Estimates for ideal, clean interfaces

## tetragonal tin(100) on tetragonal PrSF(001)
surrogate r2SCAN+rVV10 results
remark: this method failed a lab check: work of separation
work of separation: 0.56 J m-2

## Cmcm ScGe2(010) on P-43m Cu3VS4(100)
surrogate r2SCAN+rVV10 results
remark: this method failed a lab check: work of separation
work of separation: 1.86 J m-2

## cubic gallium nitride (100) on cubic indium antimonide (100)
surrogate r2SCAN+rVV10 results
work of separation: 2.43 J m-2

## tetragonal Nb5Se4(100) on cubic LaMg2(110)
surrogate r2SCAN+rVV10 results
work of separation: 1.12 J m-2

## I4/mmm ZrAl3(101) on P63/mmc Li3As(10-10)
surrogate r2SCAN+rVV10 results
remark: this method failed a lab check: work of separation
work of separation: 1.19 J m-2

## F-43m CdS(110) on Cmc21 K2S3(100)
surrogate r2SCAN+rVV10 results
work of separation: 0.63 J m-2

## tetragonal Zr3Te(100) on cubic potassium manganese fluoride (100)
surrogate r2SCAN+rVV10 results
remark: this method failed a lab check: work of separation
work of separation: 2.23 J m-2

## hexagonal carbon(0001) on hexagonal Sr3GaN3(0001)
surrogate r2SCAN+rVV10 results
remark: this method failed a lab check: work of separation
work of separation: 0.48 J m-2

## trigonal silver subfluoride (10-10) on orthorhombic strontium carbonate (001)
surrogate r2SCAN+rVV10 results
remark: this method failed a lab check: work of separation
work of separation: 0.97 J m-2

## delafossite PtCoO2(11-20) on orthorhombic nickel monosilicide (111)
surrogate r2SCAN+rVV10 results
work of separation: 3 J m-2

## cubic TbHg(100) on α-Ti3AlC2(0001)
surrogate r2SCAN+rVV10 results
work of separation: 3.17 J m-2

## P-43m Cu3TaTe4(110) on F-43m ZnSe(110)
surrogate r2SCAN+rVV10 results
work of separation: 0.62 J m-2